Surrogate-model predictions

| Compound | Functional | Remark | W_sep [J m-2] |
|---|---|---|---|
| monoclinic Ag2SiS3(001) covered by cubic Ir(100) | surrogate r²SCAN+rVV10 | this method failed a lab check: work of separation | 1.7 |
| I222 Ag2BaSnS4(010) on P4/nmm AgLaOS(001) | surrogate r²SCAN+rVV10 | - | 0.7 |
| cubic RuAl(110) covered by cubic TbMg(110) | surrogate r²SCAN+rVV10 | - | 3.3 |
| Cmc21 MoP2(010) on Fm-3m ScS(100) | surrogate r²SCAN+rVV10 | - | 1.5 |